Approximate values: calculated results with some random noise added.

If you need the ΔEv (film relative to the substrate) for C2/c SrGa4O7(100) on P42/mnm MgF2(101), approximate r2SCAN+rVV10 with HSE06 band edges gives about 2.39 eV.
Approximate r2SCAN+rVV10 with HSE06 band edges puts the ΔEv (film relative to the substrate) for the HgCdTe2(100) [zincblende (110)]/BeO(11-20) heterointerface at about 3.16 eV.
For Cmcm TlI(111) on P4mm BaTiO3(110), the ΔEv (film relative to the substrate) expected from approximate r2SCAN+rVV10 with HSE06 band edges is 1.38 eV.
We consider I-42d CdSiAs2(110) on P-3m1 CaCd2P2(10-11), for which the approximate r2SCAN+rVV10 with HSE06 band edges ΔEv (film relative to the substrate) is -0.03 eV.
For the SrTiO3(100)/MoSe2(0001) heterointerface, the ΔEv (film relative to the substrate) expected from approximate r2SCAN+rVV10 with HSE06 band edges is -1.62 eV.
For the ΔEv (film relative to the substrate) for the Ca2Sn(001)/TiO2(101) (I4_1/amd) heterointerface, the approximate r2SCAN+rVV10 with HSE06 band edges value is about 3.5 eV.
